1. Al₃Ge₂P₄ (Amm2, #38): ML-r²SCAN+rVV10 shear elastic modulus 38.1 GPa
2. Ac₂Br₃O (C2/m, #12): ML-r²SCAN+rVV10 shear elastic modulus 15.3 GPa